Estimated by a model fitted to DFT

When a TbZn(100) [Pm3̄m]/Nb₃Au(100) [Pm3̄n] stack is calculated with estimated r²SCAN+rVV10, the ideal work of separation (W_sep) is 3.6 J m⁻². When a Ta₃B₂(111) [P4/mbm]/Y₂Si₂O₇(010) [C2/m] stack is calculated with estimated r²SCAN+rVV10 (remark: this method failed a lab check: work of separation), the ideal work of separation (W_sep) is 1.6 J m⁻². When the CuZn(110)/Si-ended 312 MAX-structured Ti₃SiC₂(0001) interface is calculated with estimated r²SCAN+rVV10 (remark: this method has passed no lab check, and failed one on pairs that react), the separation work is 2.7 J m⁻². When a Na(100) [Im3̄m]/Ti₅Te₄(110) [I4/m] stack is calculated with estimated r²SCAN+rVV10, the ideal work of separation (W_sep) is 0.6 J m⁻². When the In(101)/SiC(101̄0) (4H type) interface is calculated with estimated r²SCAN+rVV10 (remark: this method failed its lab check), the separation work is 2.1 J m⁻². We ran estimated r²SCAN+rVV10 on a TiSb₂(101) [I4/mcm]/Ti₅Al₂C₃(0001) [R3̄m] stack and found that its ideal work of separation (W_sep) is 3.4 J m⁻². We ran estimated r²SCAN+rVV10 on a Co₂B(101) [I4/mcm]/TaN(100) [Fm3̄m] stack and found that its ideal work of separation (W_sep) is 3.4 J m⁻². When a Nb₅N₆(101̄2) [P6₃/mcm]/TiSe(101̄0) [P6₃/mmc] stack is calculated with estimated r²SCAN+rVV10, the ideal work of separation (W_sep) is 1.3 J m⁻². We ran estimated r²SCAN+rVV10 on a ZrPtGe(001) [Pnma]/VB₂(101̄1) [P6/mmm] stack and found that its ideal work of separation (W_sep) is 3 J m⁻². When a ZrN(100) [Fm3̄m]/Ge(110) [Fd3̄m] stack is calculated with estimated r²SCAN+rVV10 (remark: this method failed a lab check: work of separation), the ideal work of separation (W_sep) is 1.9 J m⁻². When a NiSb₂(010) [Pnnm]/ZnSiN₂(010) [Pna2₁] stack is calculated with estimated r²SCAN+rVV10 (remark: this method failed a lab check: work of separation), the ideal work of separation (W_sep) is 1.2 J m⁻². When Pm-3m LaPd3(111) on P63/mmc MgMoN2(10-10) is calculated with estimated r²SCAN+rVV10 (remark: this method failed a lab check: work of separation), the ideal work of separation (W_sep) is 1.9 J m⁻². We ran estimated r²SCAN+rVV10 on a ZrSi₂(021) [Cmcm]/Ni₂Si(101) [Pnma] stack and found that its ideal work of separation (W_sep) is 3.4 J m⁻². When a SrTl(110) [Pm3̄m]/ZrGeO₄(001) [I4₁/a] stack is calculated with estimated r²SCAN+rVV10 (remark: this method failed a lab check: work of separation), the ideal work of separation (W_sep) is 0.9 J m⁻². When R-3m Pt2Te3(0001) on P-3m1 BaMg2Sb2(0001) is calculated with estimated r²SCAN+rVV10 (remark: this method failed a lab check: work of separation), the ideal work of separation (W_sep) is 0.5 J m⁻². When the Na(110)/Ta-ended TaN(101̄1) (tungsten carbide type) interface is calculated with estimated r²SCAN+rVV10 (remark: this method has passed no lab check, and failed one on pairs that react), the separation work is 1.3 J m⁻². We ran estimated r²SCAN+rVV10 on a HfSi₂(021) [Cmcm]/Ag₂F(011̄1) [P3̄m1] stack and found that its ideal work of separation (W_sep) is 1.8 J m⁻². We ran estimated r²SCAN+rVV10 on a ScSb(100) [Fm3̄m]/Pb(111) [Fm3̄m] stack and found that its ideal work of separation (W_sep) is 0.8 J m⁻². We ran estimated r²SCAN+rVV10 on Fm-3m MnS(100) on P21 HfZrO4(001) [ferroelectric hafnia (100)] and found that its ideal work of separation (W_sep) is 1.5 J m⁻². We ran estimated r²SCAN+rVV10 on a Ru(0001) [P6₃/mmc]/MgH₂(101) [P4₂/mnm] stack (remark: this method failed a lab check: work of separation) and found that its ideal work of separation (W_sep) is 2.4 J m⁻². When a NbAs(001) [I4₁md]/Pd₄Se(100) [P4̄2₁c] stack is calculated with estimated r²SCAN+rVV10, the ideal work of separation (W_sep) is 4.4 J m⁻². We ran estimated r²SCAN+rVV10 on a PdCu₃(110) [Pm3̄m]/Xe(110) [Fm3̄m] stack (remark: this method failed a lab check: work of separation) and found that its ideal work of separation (W_sep) is 0.3 J m⁻². We ran estimated r²SCAN+rVV10 on a ScNi₂(110) [Fd3̄m]/Nb(100) [Im3̄m] stack and found that its ideal work of separation (W_sep) is 4.6 J m⁻². We ran estimated r²SCAN+rVV10 on a BaSrTi₂O₆(100) [I4mm] [perovskite (110)]/LaTaO₄(100) [P2₁/c] stack and found that its ideal work of separation (W_sep) is 1.3 J m⁻².